These calculated values have been blurred a little, so none is exact

{"compound": "sapphire (Al₂O₃)", "system": "La-Ge pair (La_Al–Ge_Al)", "method": "approximate hybrid DFT (HSE06)", "E_b for Ge_Al• + La_Al× → (Ge_Al-La_Al)• (positive if bound) [eV]": 0.55}
{"compound": "β-Ga2O3", "space_group": "C2/m", "system": "Be on Ga's site next to Sn on Ga's site", "method": "approximate hybrid DFT (HSE06)", "(+1/0) thermodynamic transition level above the valence band edge [eV]": 0.61}